# Surrogate-model predictions (not simulated directly)

ML-r2SCAN+U gives Mn2IrF8 (C2/m) a stiffness coefficient c$_{33}$ of 122 GPa.
ML-r2SCAN+rVV10 gives monoclinic PdRhSe$_4$ (P2/m) a stiffness coefficient c$_{33}$ of 131 GPa.
ML-DFT (r2SCAN) gives TaBi(SeO3)4 (P21/c) a stiffness coefficient c$_{33}$ of 78 GPa.
ML-DFT (r2SCAN) gives Ca6AuBi (P21/m) a stiffness coefficient c$_{33}$ of 41 GPa.
ML-r2SCAN+rVV10 predicts that rhombohedral BaSrPtSi (R3m) has a stiffness coefficient c$_{33}$ of 30 GPa.
ML-DFT (r2SCAN) gives Ca3Zn2 (Immm) a stiffness coefficient c$_{33}$ of 45 GPa.
ML-DFT (r2SCAN) predicts that orthorhombic Ti$_2$PdAu$_3$ (Cmmm) has a stiffness coefficient c$_{33}$ of 231 GPa.
ML-DFT (r2SCAN) predicts that orthorhombic CaLaAuCo$_3$ (Fmmm) has a stiffness coefficient c$_{33}$ of 128 GPa.
ML-DFT (r2SCAN) gives tetragonal In$_2$AsAl$_7$ (P4mm) a stiffness coefficient c$_{33}$ of 100 GPa.
ML-DFT (r2SCAN) gives monoclinic Al$_2$O$_2$Pt$_3$ (C2/c) a stiffness coefficient c$_{33}$ of 280 GPa.
ML-r2SCAN+rVV10 and r2SCAN predicts that monoclinic Li$_5$YS$_4$ (C2/m) has a stiffness coefficient c$_{33}$ of 91 GPa.
ML-DFT (r2SCAN) predicts that Sr2MgAg3Si4 (P21/c) has a stiffness coefficient c$_{33}$ of 116 GPa.
ML-r2SCAN+rVV10 predicts that triclinic C$_{12}$H$_{13}$CdCl$_2$P$_5$ (P$\bar{1}$) has a stiffness coefficient c$_{33}$ of 21 GPa.
ML-DFT (r2SCAN) predicts that rhombohedral Sr$_2$HoSbO$_6$ (R$\bar{3}$) has a stiffness coefficient c$_{33}$ of 237 GPa.
ML-DFT (r2SCAN) gives tetragonal CaScGa (P4/nmm) a stiffness coefficient c$_{33}$ of 78 GPa.
ML-r2SCAN+rVV10 predicts that orthorhombic Ag$_3$GaI$_4$ (Cmcm) has a stiffness coefficient c$_{33}$ of 35 GPa.
ML-r2SCAN+rVV10 gives monoclinic C$_{12}$H$_8$Ag$_2$Si$_4$ (C2/c) a stiffness coefficient c$_{33}$ of 79 GPa.
ML-r2SCAN+rVV10 gives monoclinic Rb$_2$GeTe$_4$ (C2/m) a stiffness coefficient c$_{33}$ of 27 GPa.
ML-r2SCAN+rVV10 gives orthorhombic Tl$_2$U$_2$SnSe$_6$ (Amm2) a stiffness coefficient c$_{33}$ of 55 GPa.
ML-DFT (r2SCAN) gives CrRh5 (Cmmm) a stiffness coefficient c$_{33}$ of 399 GPa.
ML-DFT (r2SCAN) gives tetragonal YPd$_5$Hg$_2$ (I4/mmm) a stiffness coefficient c$_{33}$ of 160 GPa.
ML-DFT (r2SCAN) predicts that La4YSc3O12 (R3) has a stiffness coefficient c$_{33}$ of 206 GPa.
ML-DFT (r2SCAN) predicts that monoclinic NiTi$_2$O$_4$ (C2/m) has a stiffness coefficient c$_{33}$ of 302 GPa.
ML-DFT (r2SCAN) predicts that orthorhombic Ca$_3$ZnAlSi$_2$ (Imm2) has a stiffness coefficient c$_{33}$ of 102 GPa.